crystal  symmetry  system  method  E_vac − EF [eV]
CaMg3Pd2  P6/mmm  (10-10) surface  ML-DFT-r2SCAN  3.14